Estimated by a model fitted to DFT

Compound, Theory, Remark, Result
fcc Au (110)/orthorhombic Ti6Ge5 (011), surrogate r2SCAN+rVV10, -, work of separation per unit area 3.39 J m-2
cubic ScAl3 (100)/cubic LaPd3 (110), surrogate r2SCAN+rVV10, -, work of separation per unit area 3.68 J m-2
Pb(001) on Li3PO4(110) (lithiophosphate structure), surrogate r2SCAN+rVV10, this method failed a lab check: a work of adhesion's change between two substrates, interface separation energy 0.29 J m-2
P-4m2 HgCdTe2(001) [zincblende (100)] on Fm-3m NaBr(100), surrogate r2SCAN+rVV10, -, work of separation per unit area 0.21 J m-2
orthorhombic Pd2B (110)/trigonal Ta2C (0001), surrogate r2SCAN+rVV10, -, work of separation per unit area 3.98 J m-2
hexagonal NbSe2 (0001)/orthorhombic RbO (011), surrogate r2SCAN+rVV10, this method failed a lab check: work of separation, work of separation per unit area 0.48 J m-2
Pnma PtGe(101) on Cmcm YGe(010), surrogate r2SCAN+rVV10, -, work of separation per unit area 2.52 J m-2
Ama2 Sr2SnS4(010) on R3m CsGeI3(11-20), surrogate r2SCAN+rVV10, -, work of separation per unit area 0.32 J m-2